Surrogate-model predictions

ML-predicted r²SCAN+rVV10 gives Pm-3m VTc(111) on F-43m BeSe(100) (remark: this method failed a lab check: work of separation) a work of separation of 2.33 J/m².
ML-predicted r²SCAN+rVV10 predicts that the platinum digermanide (101)/CoGa3(001) interface has a work of separation of 2.64 J/m².
ML-predicted r²SCAN+rVV10 gives the cesium oxide (0001)/Na2PtO2(011) interface a work of separation of 0.21 J/m².
ML-predicted r²SCAN+rVV10 predicts that the Nb6C5(11-1)/magnesium(10-10) interface has a work of separation of 2.99 J/m².
ML-predicted r²SCAN+rVV10 gives the silver gallium telluride (110)/CaCd2P2(0001) interface a work of separation of 0.47 J/m².
ML-predicted r²SCAN+rVV10 predicts that the magnesium diboride (0001)/K3OI(110) interface (remark: this method failed a lab check: work of separation) has a work of separation of 0.69 J/m².
ML-predicted r²SCAN+rVV10 predicts that the gallium(100)/Hf3Al3C5(0001) interface has a work of separation of 2.24 J/m².
ML-predicted r²SCAN+rVV10 gives I4/mcm Ta2Ni(101) on P63/mmc Ti2AlN(0001) a work of separation of 4.66 J/m².
ML-predicted r²SCAN+rVV10 gives the Ru5Si3(110)/LaCuO3(11-20) interface a work of separation of 3.12 J/m².
ML-predicted r²SCAN+rVV10 predicts that Fd-3m LuIr2(110) on Fd-3m Ca2Ta2O7(110) (remark: this method failed a lab check: work of separation) has a work of separation of 1.37 J/m².
ML-predicted r²SCAN+rVV10 predicts that the CuBS2(101)/bismuth orthosilicate (110) interface has a work of separation of 0.88 J/m².
ML-predicted r²SCAN+rVV10 gives the ditungsten boride (101)/K2Pt(110) interface (remark: this method failed a lab check: work of separation) a work of separation of 1.91 J/m².
ML-predicted r²SCAN+rVV10 predicts that Pnma TiSi(110) on P-3m1 Cs2PtC2(10-10) (remark: this method failed a lab check: work of separation) has a work of separation of 0.73 J/m².
ML-predicted r²SCAN+rVV10 predicts that the calcium hydride (011)/thulium oxyiodide (001) interface has a work of separation of 0.22 J/m².
ML-predicted r²SCAN+rVV10 gives F-43m BP(100) on P63/mmc SrAgP(0001) a work of separation of 1.33 J/m².
ML-predicted r²SCAN+rVV10 gives the Ti2InN(0001)/holmium monotelluride (100) interface a work of separation of 2.33 J/m².
ML-predicted r²SCAN+rVV10 gives the zirconium nitride (100)/chromium monoboride (111) interface a work of separation of 2.8 J/m².
ML-predicted r²SCAN+rVV10 gives the praseodymium hexaboride (111)/tantalum disulfide (0001) interface a work of separation of 0.99 J/m².
ML-predicted r²SCAN+rVV10 predicts that the LaPb3(111)/rhodium monotelluride (10-11) interface has a work of separation of 1.76 J/m².
ML-predicted r²SCAN+rVV10 predicts that the TbZn(110)/PdCu3(100) interface has a work of separation of 3.29 J/m².
ML-predicted r²SCAN+rVV10 gives the Ti2InN(10-10)/titanium dioxide (100) [P42/mnm] interface (remark: this method failed a lab check: work of separation) a work of separation of 1.48 J/m².
ML-predicted r²SCAN+rVV10 gives the vanadium(110)/rutile-type iridium oxide (110) interface (remark: this method has passed no lab check, and failed one on pairs that react) a work of separation of 5.59 J/m².
ML-predicted r²SCAN+rVV10 gives the strontium sulfide (100)/copper scandium oxide (10-10) interface a work of separation of 0.49 J/m².
ML-predicted r²SCAN+rVV10 gives the silver indium sulfide (110)/zirconium oxysulfide (110) interface a work of separation of 1.16 J/m².
ML-predicted r²SCAN+rVV10 gives the AlGaAs2(001) [zincblende (100)]/magnesium silicon arsenide (001) interface a work of separation of 1.42 J/m².
ML-predicted r²SCAN+rVV10 gives the beryllium(0001)/rutile-type iridium oxide (110) interface (remark: this method has passed no lab check, and failed one on pairs that react) a work of separation of 3.62 J/m².
ML-predicted r²SCAN+rVV10 predicts that Fm-3m Co2FeAl(100) on I-42d ZnSiAs2(100) (remark: this method failed a lab check: work of separation) has a work of separation of 2.7 J/m².
ML-predicted r²SCAN+rVV10 predicts that the YIr2(110)/tantalum monoboride (010) interface has a work of separation of 5.34 J/m².
ML-predicted r²SCAN+rVV10 gives Im-3m Nb(110) on Pnma GeS(100) (remark: this method failed a lab check: work of separation) a work of separation of 2.96 J/m².
ML-predicted r²SCAN+rVV10 gives I4/mcm Hf2Ge(101) on P63/mmc BN(0001) (remark: this method failed a lab check: work of separation) a work of separation of 0.38 J/m².
ML-predicted r²SCAN+rVV10 predicts that the YIr2(111)/potassium sulfide (111) interface (remark: this method failed a lab check: work of separation) has a work of separation of 1.46 J/m².
ML-predicted r²SCAN+rVV10 predicts that the gold(100)/copper zinc germanium sulfide (110) interface (remark: this method failed a lab check: work of separation) has a work of separation of 1.02 J/m².